Estimates, from a fitted model

For each compound: ML-estimated energy gap [eV]; ML-estimated Debye temperature [K]; ML-estimated formation enthalpy [eV per atom]; ML-estimated polycrystalline bulk modulus [GPa]; ML-estimated thermal conductivity [W/(m K)]
Na2Mg0.7Co0.3Pb = 0.11, 190, -0.18, 24.7, 0.9
Ba2Y0.4Sm0.6TaO6 = 4.5, 400, -3.5, 144, 2.0
Rb3Ag(MoO4)2 = 3.5, 210, -1.9, 31.5, 0.9
Zn0.97Cd0.03S = 3.6, 340, -1.0, 76, 11
Rb2MgGe3O8 = 5.3, 360, -2.2, 59, 2.0
Cs2Cu3I8 = 1.8, 110, -0.77, 11.5, 0.44
RbNb2AsSe10 = 1.3, 170, -0.62, 20.7, 0.78
Ag0.8Na1.2Se = 1.6, 220, -0.8, 34.4, 0.9
Ca3Zn3Mo2S12 = 2.1, 280, -1.2, 43.3, 1.5
Rb2SBr6 = 2.1, 140, -1.0, 15.7, 0.65
CsAl(SiSe3)2 = 2.9, 180, -1.0, 19.9, 0.76
GeFe0.8V3.2S8 = 0.35, 370, -0.9, 74, 2.1
CH6NSnF3 = 4.8, 250, -1.0, 15.5, 1.1
NbTl3S4 = 2.2, 130, -0.68, 23.5, 0.45
Zn3AgTaS6 = 2.4, 240, -0.9, 43.4, 1.2
Sm2ZnMnS6 = 1.7, 290, -1.7, 71, 1.2
NaGe2P3 = 1.8, 310, -0.24, 42.2, 5.9
Mg3Sb0.85Bi1.15 = 0.15, 190, -0.41, 41.2, 1.3
RbErSnTe3 = 1.0, 150, -1.1, 22.5, 0.59
ZnIn2Se0.68Te3.32 = 1.5, 180, -0.51, 32.9, 1.7
Ba0.74Cd0.26Se = 2.7, 190, -1.9, 41.5, 1.1
CsPS2O7 = 6.2, 240, -1.9, 17.4, 1.7
Fe(CN)2 = 4.0, 330, 0.24, 49.5, 6.1
CuFe0.97Mn0.03O2 = 1.3, 420, -1.3, 151, 6.5